# A fitted model's guesses for real and hypothetical materials (not simulated directly)

amorphous La46Si46Ti8 oxynitride with 36% N by an ML model of a learned potential => mass density (ρ) 4.78 g/cc
HfGaZn4 (space group P6/mmm) by ML-r²SCAN => bulk modulus B_0 106 GPa
Ba2Al2O5 (space group C2/m), Ta on Al's site, in the growth that favours it most by ML-r²SCAN with HSE06 band edges (remark: further charges may be stable) => midgap formation energy -0.60 eV
tetragonal Ti4O5N2 (space group I4cm) by ML-r²SCAN => high-frequency relative permittivity 7.70
rhombohedral Li4PrGa5Ni3 (space group R-3m) by ML-r²SCAN => shear elastic modulus 48.9 GPa
tetragonal TiMn2Pt (space group P4/mmm), neutral Vac_{Mn} defect, Mn-rich by ML-r²SCAN => defect formation energy 1.74 eV
triclinic K2Y4Cu4S9(100) surface (space group P-1), from the bulk band edges by ML-HSE06 => VBM depth below vacuum 4.82 eV
tetragonal YRhOF4 (space group P4mm) by ML-HSE06+D3 => estimated energy gap 2.94 eV
cubic Fe(100) on a cubic MgSe2(100) substrate by ML-r²SCAN+rVV10 with HSE06 band edges (remark: this method failed a lab check) => n-type Schottky barrier 1.68 eV
hexagonal Ir2SnSb (space group P-6m2) by ML-r²SCAN+rVV10 => enthalpy of formation -0.27 eV atom⁻¹
monoclinic Ta3Nb2V (space group C2/m) by ML-r²SCAN => estimated energy gap 0.00 eV
hexagonal BaAlMgGe2 (space group P6_3/mmc) by ML-HSE06 => estimated energy gap 0.00 eV
orthorhombic BaSiN2(010)/hexagonal InN(10-10) by ML-r²SCAN+rVV10 with HSE06 band edges => VBO (film relative to the substrate) 0.59 eV
monolayer ZrS2 on ZrSiTe by ML-r²SCAN+rVV10 => unrelaxed W_sep 0.26 J m⁻²
trigonal Er9Zn4Ni6AuN5 (space group P-3m1), neutral Vac_{N} defect, N-rich by ML-r²SCAN => defect formation energy 3.73 eV
orthorhombic ordered Mg0.5Zn0.5F2 (space group Cmmm) by ML-r²SCAN => electron effective mass m* 0.51 m0
monoclinic KCuVO4 (space group P2_1/c) by ML-HSE06 => estimated energy gap 3.61 eV
amorphous Al68B27Si5 oxide by ML-r²SCAN+rVV10 (remark: a learned potential made the glass) => energy of formation from the elements -3.01 eV atom⁻¹
ZnZrOxNy glass (Zn:Zr = 57:43, O:N = 79:21) by ML-r²SCAN+rVV10 (remark: a learned potential made the glass) => Young's modulus (Y) 115 GPa
LaYCoAlO6 (space group P21) by ML-HSE06 => high-frequency relative permittivity 4.71
La0.49Al0.21Ti0.19Y0.11O1.595 glass by ML-r²SCAN+rVV10 (remark: a learned potential made the glass) => mass density (ρ) 5.25 g/cc
orthorhombic YSc2Ti2Te4O3(130) surface (space group Cmcm) by ML-RPBE => RPBE adsorption energy of H -0.32 eV
orthorhombic Ca2RuIn(100) surface (space group Pmma) by ML-r²SCAN => E_vac − E_F 3.01 eV
trigonal CrMnGaN (space group P-3m1), neutral Vac_{N} defect, N-rich by ML-r²SCAN => defect formation energy 1.85 eV